Estimates for ideal, clean interfaces

the Ce(111)–PbF2(110) interface was studied in estimated r2SCAN+rVV10 (remark: this method failed a lab check: a work of adhesion's change between two substrates), where its work of separation (WoS) equals 2.17 J/m2. Within estimated r2SCAN+rVV10, Ru7B3(0001) grown on Co2AlSi2(0001) is found to have a work of interfacial separation of 4.66 J/m2. Within estimated r2SCAN+rVV10, the Al3Sc(111)–KCl(001) interface (remark: this method failed a lab check: a work of adhesion's change between two substrates) is found to have a work of separation (WoS) of 0.31 J/m2. Pm(0001) grown on ScB2(10-11) was studied in estimated r2SCAN+rVV10, where its work of interfacial separation equals 2.6 J/m2. Within estimated r2SCAN+rVV10, R-3m Bi(01-12) on P4/mmm TaRu(111) is found to have a work of interfacial separation of 2.64 J/m2. I4/mmm WSi2(001) on F-43m CdTe(111)B was studied in estimated r2SCAN+rVV10 (remark: this method failed a lab check: work of separation), where its work of interfacial separation equals 0.78 J/m2. Within estimated r2SCAN+rVV10, Pb(111) grown on SiC(111)A (F-43m) (remark: this method failed a lab check: work of separation) is found to have a work of interfacial separation of 2.06 J/m2. Within estimated r2SCAN+rVV10, Ga2Te5(101) grown on MgGeP2(110) is found to have a work of interfacial separation of 1 J/m2. ferroelectric orthorhombic ZrO2(110) grown on AlO2H(100) was studied in estimated r2SCAN+rVV10, where its work of interfacial separation equals 1.52 J/m2. TiH2(112) grown on OsAl2(001) was studied in estimated r2SCAN+rVV10 (remark: this method failed a lab check: work of separation), where its work of interfacial separation equals 2.3 J/m2. Within estimated r2SCAN+rVV10, TiSb2(112) grown on Cs2O(0001) (remark: this method failed a lab check: work of separation) is found to have a work of interfacial separation of 0.5 J/m2. β-MoTe2(001) grown on LiZnP(110) was studied in estimated r2SCAN+rVV10 (remark: this method failed a lab check: work of separation), where its work of interfacial separation equals 0.33 J/m2. F-43m GaP(110) on Fd-3m ZnAl2O4(100) was studied in estimated r2SCAN+rVV10, where its work of interfacial separation equals 2.05 J/m2. Within estimated r2SCAN+rVV10, Ba3Nb2O8(0001) grown on InAs(110) is found to have a work of interfacial separation of 0.3 J/m2. Within estimated r2SCAN+rVV10, the W(110)–RuB2(210) interface (remark: this method has passed no lab check, and failed one on pairs that react) is found to have a work of separation (WoS) of 4.79 J/m2. Within estimated r2SCAN+rVV10, Fm-3m Al(111) on Pm-3m SrMg(100) is found to have a work of interfacial separation of 1.49 J/m2. the Sb(0001)–SrMoO3(110) interface was studied in estimated r2SCAN+rVV10 (remark: this method has passed no lab check, and failed one on pairs that react), where its work of separation (WoS) equals 0.55 J/m2. Within estimated r2SCAN+rVV10, LaPd3(110) grown on Cu2GeTe3(010) is found to have a work of interfacial separation of 1.82 J/m2. Ag(110) grown on ZrTe(11-20) was studied in estimated r2SCAN+rVV10, where its work of interfacial separation equals 1.35 J/m2. Within estimated r2SCAN+rVV10, Al2TiO5(010) grown on ZnAl2S4(110) is found to have a work of interfacial separation of 0.75 J/m2. Within estimated r2SCAN+rVV10, Pm-3m TiIr3(110) on P21/c Ca3WO6(010) (remark: this method failed a lab check: work of separation) is found to have a work of interfacial separation of 2.4 J/m2. LuN(100) grown on CaF2(111) was studied in estimated r2SCAN+rVV10, where its work of interfacial separation equals 0.92 J/m2. LaSe(100) grown on TiSi(110) was studied in estimated r2SCAN+rVV10, where its work of interfacial separation equals 1.53 J/m2. Ti5Se4(100) grown on V3Si(100) was studied in estimated r2SCAN+rVV10, where its work of interfacial separation equals 1.87 J/m2. Within estimated r2SCAN+rVV10, MoP(0001) grown on BaS3(001) (remark: this method failed a lab check: work of separation) is found to have a work of interfacial separation of 3.84 J/m2. Within estimated r2SCAN+rVV10, Nb2GaC(0001) grown on Si(110) (remark: this method failed a lab check: work of separation) is found to have a work of interfacial separation of 4.23 J/m2. Within estimated r2SCAN+rVV10, the Ce(111)–N-terminated Ti3AlN(001) interface (remark: this method has passed no lab check, and failed one on pairs that react) is found to have a work of separation (WoS) of 2.48 J/m2. the Pt3Sn(111)–C54-type TiSi2(010) interface was studied in estimated r2SCAN+rVV10 (remark: this method has passed no lab check, and failed one on pairs that react), where its work of separation (WoS) equals 3.57 J/m2. Pbam Ti9Se2(010) on P63mc CdSe(10-10) was studied in estimated r2SCAN+rVV10 (remark: this method failed a lab check: work of separation), where its work of interfacial separation equals 1.23 J/m2. I4/mmm MoSi2(001) on Im-3m W(110) was studied in estimated r2SCAN+rVV10, where its work of interfacial separation equals 4.71 J/m2. Within estimated r2SCAN+rVV10, AlGaN2(110) [wurtzite (10-10)] grown on MgO(100) is found to have a work of interfacial separation of 1.06 J/m2. Within estimated r2SCAN+rVV10, Ru2Si(010) grown on V3B4(001) is found to have a work of interfacial separation of 5.35 J/m2.